Estimated by a model fitted to DFT

Compound	Symmetry	Case	Method	Remark	Result
rutile germanium(IV) oxide	P42/mnm	Sb atom occupying a Ge lattice site next to a Lu atom occupying a Ge lattice site	ML-predicted hybrid DFT (HSE06)	-	Eb (energy released on pairing) for (Lu_Ge-Sb_Ge)⁺¹ formed from Lu_Ge⁰ + Sb_Ge⁺¹ 0.17 eV
alpha-aluminum(III) oxide	R-3c	Zn atom occupying an Al lattice site next to a S atom occupying an O lattice site	surrogate hybrid DFT (HSE06)	-	Eb (energy released on pairing) for (S_O-Zn_Al)⁺⁵ formed from S_O⁺⁴ + Zn_Al⁺¹ 2.19 eV
monoclinic zirconium(IV) oxide	-	O self-interstitial next to an As atom occupying an O lattice site	ML-predicted hybrid DFT (HSE06)	shallow levels aren't counted	(-1/-3) transition level above the valence band 3.33 eV
gallium(III) antimonide	F-43m	Br_i migration, zinc-blende, q=+1	surrogate DFT (r2SCAN)	-	migration barrier 1.09 eV